Rough figures, taken from calculations and perturbed at random.

The binding energy of the complex (positive if bound) for (Cl$_{\mathrm{S}}$–O$_{\mathrm{S}}$)$^{0}$ from Cl$_{\mathrm{S}}^{0}$ + O$_{\mathrm{S}}^{0}$ obtained with approximate HSE06 hybrid DFT for the oxygen-chlorine pair (OS–ClS) in molybdenite (MoS$_{2}$) (P6$_{3}$/mmc, #194) is about 0.51 eV.
With approximate HSE06 hybrid DFT, the binding energy of the complex (positive if bound) for p-type limit, E$_{F}$ = E$_{v}$ for Mg on B's site next to a vacancy of N in BN (F-43m) (remark: v_N can rearrange into a lower defect) is 2.89 eV.
Entry for P on Si's site next to S on C's site in 4H-SiC (P63mc): approximate HSE06 hybrid DFT binding energy of the complex (positive if bound) for n-type limit, E$_{F}$ = E$_{c}$ = 1.2 eV.
Method: approximate r2SCAN meta-GGA; property: binding energy of the complex (positive if bound) for (Al$_{\mathrm{Si}}$–O$_{\mathrm{N}}$)$^{0}$ from Al$_{\mathrm{Si}}^{1-}$ + O$_{\mathrm{N}}^{1+}$; structure: the oxygen-aluminum pair (ON–AlSi) in Si$_{2}$N$_{2}$O (Cmc2$_{1}$, #36); value: about 1.4 eV.
Evaluating the binding energy of the complex (positive if bound) for n-type limit, E$_{F}$ = E$_{c}$ for the silicon-nitrogen pair (SiHf–NO) in HfZrO$_{4}$ (Pc, #7, an ordered alloy) (remark: some electrons of Si_Hf(-2) may be the host's own) with approximate HSE06 hybrid DFT gives about -0.3 eV.
The approximate r2SCAN meta-GGA functional places the binding energy of the complex (positive if bound) for (F$_{\mathrm{O}}$–Nb$_{\mathrm{Zr}}$)$^{0}$ from F$_{\mathrm{O}}^{1+}$ + Nb$_{\mathrm{Zr}}^{1-}$ for F on O's site next to Nb on Zr's site in monoclinic ZrO2 (P21/c) at 0.66 eV.
The approximate PBE0 functional places the binding energy of the complex (positive if bound) for (Sr$_{\mathrm{La}}$–H$_{\mathrm{i}}$)$^{2-}$ from Sr$_{\mathrm{La}}^{1-}$ + H$_{\mathrm{i}}^{1-}$ for Sr on La's site next to interstitial H in hexagonal La2O3 (P-3m1) at about -0.04 eV.
Note on Ba on Hf's site next to interstitial Cu in monoclinic HfO2 (P21/c) (remark: the host may rearrange around Ba_Hf(0)): binding energy of the complex (positive if bound) for (Ba$_{\mathrm{Hf}}$–Cu$_{\mathrm{i}}$)$^{2+}$ from Ba$_{\mathrm{Hf}}^{0}$ + Cu$_{\mathrm{i}}^{2+}$ with approximate r2SCAN meta-GGA is 1.43 eV.
Density functional theory with approximate HSE06 hybrid DFT puts the binding energy of the complex (positive if bound) for Fermi level at the host's own trapped hole's level for the vacancy-niobium pair (VO–NbTi) in rutile TiO$_{2}$ (P4$_{2}$/mnm, #136) (remark: sensitive to the host's soft mode; Nb_Ti–v_O(+3) may not be converged) at -0.43 eV.
Here the binding energy of the complex (positive if bound) for (Si$_{\mathrm{La}}$–Y$_{\mathrm{La}}$)$^{1-}$ from Si$_{\mathrm{La}}^{1-}$ + Y$_{\mathrm{La}}^{0}$ for the yttrium-silicon pair (YLa–SiLa) in hexagonal La$_{2}$O$_{3}$ (P$\bar{3}$m1, #164) (remark: Si_La–Y_La(-1) has rearranged away from the named sites; the host may rearrange around Si_La–Y_La(-1)) is given by approximate HSE06 hybrid DFT as 0.45 eV.
Modelling the carbon-bismuth pair (CGe–BiGe) in diamond-cubic Ge (Fd$\bar{3}$m, #227) with approximate HSE06 hybrid DFT, one finds that the binding energy of the complex (positive if bound) for (Bi$_{\mathrm{Ge}}$–C$_{\mathrm{Ge}}$)$^{1-}$ from Bi$_{\mathrm{Ge}}^{1+}$ + C$_{\mathrm{Ge}}^{0}$ + 2 e⁻ is 0.6 eV.
